BeGeSb2 [I-42d] by ML-HSEsol -> ε∞ 13.3
beta-SrAl2O4 [P63] by ML-r2SCANh -> ε∞ 2.69
Sr2La2Ti3O13 [Pbam] by ML-r2SCAN and HSE06 -> ε∞ 4.32
Ni2O2·H2O [P-1] by ML-HSE06 -> ε∞ 3.64
MnScAlO4 [Pnma] by ML-HSE06 -> ε∞ 3.60
YAlTeO6 [P-31c] by ML-r2SCAN+U and HSE06 -> ε∞ 3.36
C6H9Cl3O3 [P21] by ML-r2SCAN -> high-frequency dielectric constant ε∞ (r2SCAN) 2.49
C6H8N2O2S [P-1] by ML-HSE06 -> ε∞ 2.89